Surrogate-model predictions

P-31m Ta2N(10-10) on Pm-3m TbMg(100) | estimated r2SCAN+rVV10 | work of interfacial separation 3.23 J m-2
Cmcm LaRh(001)/P4/mmm MnAl(001) interface | estimated r2SCAN+rVV10 | work of interfacial separation 2.78 J m-2
Pm-3m LaMg(100) on Fd-3m ZnGa2O4(100) | estimated r2SCAN+rVV10 (remark: this method failed a lab check: work of separation) | work of interfacial separation 4.09 J m-2
V(110) coating on Fe2P-type Pd2Si(11−21) | estimated r2SCAN+rVV10 (remark: this method has passed no lab check, and failed one on pairs that react) | work of separation (WoS) 4.27 J m-2
R-3m Ba3As2O8(01-12) on F-43m GaN(110) | estimated r2SCAN+rVV10 | work of interfacial separation 1.09 J m-2
Pbcn V2C(010)/R-3m PtCoO2(0001) interface | estimated r2SCAN+rVV10 | work of interfacial separation 6.34 J m-2
C2/m Y2Si2O7(110) on R-3m SrUO4(01-12) | estimated r2SCAN+rVV10 | work of interfacial separation 1.23 J m-2
CuZn(110) coating on M′-fergusonite-type YTaO4(−111) | estimated r2SCAN+rVV10 (remark: this method failed a lab check: a work of adhesion's change between two substrates) | work of separation (WoS) 0.68 J m-2